These calculated values have been blurred a little, so none is exact

Within approximate HSE06 hybrid DFT, a carbon atom occupying a nitrogen lattice site next to an aluminum atom occupying a boron lattice site in hexagonal boron nitride is found to have an association energy for E_F at the VBM (isolated defects minus complex) of 0.64 eV. Within approximate HSE06 hybrid DFT, Ge on Y's site next to Zr on Y's site in cubic Y2O3 [Ia-3] is found to have an association energy for (Ge_Y–Zr_Y)²⁺ from Ge_Y⁺ + Zr_Y⁺ (isolated defects minus complex) of 0.27 eV. Within approximate HSE06 hybrid DFT, a zirconium atom occupying a hafnium lattice site next to an yttrium atom occupying a hafnium lattice site in monoclinic hafnium oxide is found to have an association energy for neutral defects (isolated defects minus complex) of -0.11 eV. Within approximate HSE06 hybrid DFT, a hydrogen interstitial defect next to a boron substitutional in germanium is found to have an association energy for neutral defects (isolated defects minus complex) of 1.48 eV. Within approximate HSE06 hybrid DFT, an indium atom occupying a gallium lattice site next to a germanium atom occupying a gallium lattice site in beta-gallium oxide [#12] is found to have an association energy for E_F at the CBM (isolated defects minus complex) of -0.21 eV. Within approximate HSE06 hybrid DFT, a hydrogen interstitial defect next to a tin atom occupying an indium lattice site in indium phosphide is found to have an association energy for E_F at the VBM (isolated defects minus complex) of -0.46 eV. Within approximate HSE06 hybrid DFT, a fluorine atom occupying an oxygen lattice site next to a fluorine atom occupying an oxygen lattice site in α-alumina [#167] is found to have an association energy for (F_O–F_O)²⁻ from F_O⁻ + F_O⁻ (isolated defects minus complex) of 1.26 eV. Within approximate HSE06 hybrid DFT, an oxygen atom occupying a nitrogen lattice site next to an indium atom occupying a gallium lattice site in gallium nitride is found to have an association energy for neutral defects (isolated defects minus complex) of 0.01 eV.